Values estimated by a neural network:

Within ML-HSE06 + SOC, the MgSe/AlxGa1−xSb (x = 0.3125) heterojunction on a (001) InSb substrate (remark: this method failed a lab check) is found to have a band offset CBM(Al0.3125Ga0.6875Sb) − CBM(MgSe) of -0.18 eV. Within ML-HSE06 + SOC, the Hg0.1875Zn0.3125Mg0.5S/GaAs heterojunction on a (110) GaAs substrate (remark: this method failed a lab check) is found to have a band offset CBM(GaAs) − CBM(Hg0.1875Zn0.3125Mg0.5S) of 0.16 eV. the InP1−xSbx (x = 0.0625)/AlAs1−xSbx (x = 0.75) heterojunction on a (001) In0.5625Ga0.4375As substrate was studied in ML-HSE06 + SOC (remark: this method failed a lab check), where its band offset CBM(AlAs0.25Sb0.75) − CBM(InP0.9375Sb0.0625) equals 0.69 eV. Within ML-HSE06 + SOC, the GaSb/InxAl1−xSb (x = 0.4375) heterojunction on a (001) GaAs0.3125Sb0.6875 substrate (remark: this method failed a lab check) is found to have a band offset CBM(In0.4375Al0.5625Sb) − CBM(GaSb) of 0.06 eV. the Si1−xGex (x = 0.25)/Si1−xSnx (x = 0.09375) heterojunction on a (001) Si substrate was studied in ML-HSE06 + SOC (remark: this method failed a lab check), where its band offset CBM(Si0.90625Sn0.09375) − CBM(Si0.75Ge0.25) equals -0.11 eV. the InxGa1−xP (x = 0.5)/Si1−xGex (x = 0.15625) heterojunction on a (001) Si substrate was studied in ML-HSE06 + SOC (remark: this method failed a lab check), where its band offset CBM(Si0.84375Ge0.15625) − CBM(In0.5Ga0.5P) equals -0.32 eV. Al0.5625Ga0.4375As0.5P0.5/GaAs0.875P0.125 on GaAs(110) was studied in ML-HSE06 + SOC (remark: this method failed a lab check), where its band offset CBM(GaAs0.875P0.125) − CBM(Al0.5625Ga0.4375As0.5P0.5) equals -0.14 eV. the InxGa1−xAs (x = 0.6875)/AlAs1−xSbx (x = 0.5) heterojunction on a (001) In0.3125Ga0.6875Sb substrate was studied in ML-HSE06 + SOC (remark: this method failed a lab check), where its band offset CBM(AlAs0.5Sb0.5) − CBM(In0.6875Ga0.3125As) equals 1.05 eV. the Al0.1875Ga0.8125As0.125Sb0.875/GaSb heterojunction on a (001) GaSb substrate was studied in ML-HSE06 + SOC (remark: this method failed a lab check), where its band offset CBM(GaSb) − CBM(Al0.1875Ga0.8125As0.125Sb0.875) equals 0.01 eV. Within ML-HSE06 + SOC, the In0.375Ga0.625As0.125Sb0.875/AlxGa1−xSb (x = 0.625) heterojunction on a (001) GaSb substrate (remark: this method failed a lab check) is found to have a band offset CBM(Al0.625Ga0.375Sb) − CBM(In0.375Ga0.625As0.125Sb0.875) of 0.71 eV. Within ML-HSE06 + SOC, the GaAs/Al0.5Ga0.5As0.5625P0.25Sb0.1875 heterojunction on a (001) GaAs substrate (remark: this method failed a lab check) is found to have a band offset CBM(Al0.5Ga0.5As0.5625P0.25Sb0.1875) − CBM(GaAs) of 0.25 eV. Within ML-HSE06 + SOC, the InxGa1−xAs (x = 0.9375)/InxGa1−xAs (x = 0.5625) heterojunction on a (110) Si substrate (remark: this method failed a lab check) is found to have a band offset CBM(In0.5625Ga0.4375As) − CBM(In0.9375Ga0.0625As) of 0.30 eV. Zn0.5625Cd0.4375S/GaAs0.625P0.375 on Ge(110) was studied in ML-HSE06 + SOC (remark: this method failed a lab check), where its band offset CBM(GaAs0.625P0.375) − CBM(Zn0.5625Cd0.4375S) equals 0.37 eV. Within ML-HSE06 + SOC, the InxGa1−xAs (x = 0.6875)/GaAs1−xPx (x = 0.25) heterojunction on a (001) GaAs substrate (remark: this method failed a lab check) is found to have a band offset CBM(GaAs0.75P0.25) − CBM(In0.6875Ga0.3125As) of 0.64 eV. Within ML-HSE06 + SOC, Zn0.9375Cd0.0625S0.375Te0.625/In0.3125Al0.6875As0.75P0.25 on Ga0.375Al0.625As(110) (remark: this method failed a lab check) is found to have a band offset CBM(In0.3125Al0.6875As0.75P0.25) − CBM(Zn0.9375Cd0.0625S0.375Te0.625) of -0.17 eV. ZnS0.5Te0.5/AlAs on In0.4375Ga0.5625As(001) was studied in ML-HSE06 + SOC (remark: this method failed a lab check), where its band offset CBM(AlAs) − CBM(ZnS0.5Te0.5) equals -0.21 eV. Within ML-HSE06 + SOC, the InP/In0.125Al0.5625Ga0.3125As0.375Sb0.625 heterojunction on a (001) GaAs substrate (remark: this method failed a lab check) is found to have a band offset CBM(In0.125Al0.5625Ga0.3125As0.375Sb0.625) − CBM(InP) of 0.38 eV. the In0.0625Ga0.9375As0.625Sb0.375/In0.1875Al0.25Ga0.5625As0.75Sb0.25 heterojunction on a (001) In0.75Al0.25As substrate was studied in ML-HSE06 + SOC (remark: this method failed a lab check), where its band offset CBM(In0.1875Al0.25Ga0.5625As0.75Sb0.25) − CBM(In0.0625Ga0.9375As0.625Sb0.375) equals 0.14 eV. Al0.1875Ga0.8125As/ZnS0.1875Se0.8125 on InP(001) was studied in ML-HSE06 + SOC (remark: this method failed a lab check), where its band offset CBM(ZnS0.1875Se0.8125) − CBM(Al0.1875Ga0.8125As) equals 0.18 eV. the InxGa1−xAs (x = 0.0625)/AlxGa1−xAs (x = 0.375) heterojunction on a (001) GaAs substrate was studied in ML-HSE06 + SOC (remark: this method failed a lab check), where its band offset CBM(Al0.375Ga0.625As) − CBM(In0.0625Ga0.9375As) equals 0.39 eV. the In0.25Al0.1875Ga0.5625As0.1875P0.8125/ZnS1−xTex (x = 0.3125) heterojunction on a (110) GaAs substrate was studied in ML-HSE06 + SOC (remark: this method failed a lab check), where its band offset CBM(ZnS0.6875Te0.3125) − CBM(In0.25Al0.1875Ga0.5625As0.1875P0.8125) equals -0.23 eV. the AlAs1−xSbx (x = 0.5625)/In0.25Al0.5625Ga0.1875As heterojunction on a (001) GaAs substrate was studied in ML-HSE06 + SOC (remark: this method failed a lab check), where its band offset CBM(In0.25Al0.5625Ga0.1875As) − CBM(AlAs0.4375Sb0.5625) equals 0.23 eV. the InxGa1−xAs (x = 0.5625)/In0.5625Al0.4375As0.75Sb0.25 heterojunction on a (001) AlAs0.4375Sb0.5625 substrate was studied in ML-HSE06 + SOC (remark: this method failed a lab check), where its band offset CBM(In0.5625Al0.4375As0.75Sb0.25) − CBM(In0.5625Ga0.4375As) equals 0.52 eV. the In0.25Ga0.75As0.625Sb0.375/ZnxCd1−xSe (x = 0.25) heterojunction on a (110) InAs substrate was studied in ML-HSE06 + SOC (remark: this method failed a lab check), where its band offset CBM(Zn0.25Cd0.75Se) − CBM(In0.25Ga0.75As0.625Sb0.375) equals 0.10 eV. Al0.1875Ga0.8125Sb/In0.125Al0.375Ga0.5As on Ge0.9Sn0.1(001) was studied in ML-HSE06 + SOC (remark: this method failed a lab check), where its band offset CBM(In0.125Al0.375Ga0.5As) − CBM(Al0.1875Ga0.8125Sb) equals -0.24 eV. Within ML-HSE06 + SOC, GaAs0.25Sb0.75/In0.875Al0.0625Ga0.0625As on InP(001) (remark: this method failed a lab check) is found to have a band offset CBM(In0.875Al0.0625Ga0.0625As) − CBM(GaAs0.25Sb0.75) of -0.71 eV. Within ML-HSE06 + SOC, In0.4375Ga0.5625As/AlAs0.0625Sb0.9375 on AlP0.125Sb0.875(001) (remark: this method failed a lab check) is found to have a band offset CBM(AlAs0.0625Sb0.9375) − CBM(In0.4375Ga0.5625As) of 1.26 eV. Within ML-HSE06 + SOC, Si0.53125Ge0.46875/Si0.78125Ge0.21875 on Ge(110) (remark: this method failed a lab check) is found to have a band offset CBM(Si0.78125Ge0.21875) − CBM(Si0.53125Ge0.46875) of -0.16 eV. the InxAl1−xSb (x = 0.875)/In0.6875Al0.3125As0.1875Sb0.8125 heterojunction on a (110) In0.75Ga0.25Sb substrate was studied in ML-HSE06 + SOC (remark: this method failed a lab check), where its band offset CBM(In0.6875Al0.3125As0.1875Sb0.8125) − CBM(In0.875Al0.125Sb) equals -0.14 eV. Al0.375Ga0.625As/In0.5Al0.1875Ga0.3125P on GaAs(001) was studied in ML-HSE06 + SOC (remark: this method failed a lab check), where its band offset CBM(In0.5Al0.1875Ga0.3125P) − CBM(Al0.375Ga0.625As) equals -0.04 eV. Zn0.625Mg0.375S0.9375Te0.0625/Al0.8125Ga0.1875P on AlAs0.0625P0.9375(001) was studied in ML-HSE06 + SOC (remark: this method failed a lab check), where its band offset CBM(Al0.8125Ga0.1875P) − CBM(Zn0.625Mg0.375S0.9375Te0.0625) equals -0.28 eV. Within ML-HSE06 + SOC, the In0.125Al0.25Ga0.625N/AlxGa1−xN (x = 0.875) heterojunction on a (10−10) In0.375Al0.625N substrate (remark: this method failed a lab check) is found to have a band offset CBM(Al0.875Ga0.125N) − CBM(In0.125Al0.25Ga0.625N) of 0.93 eV.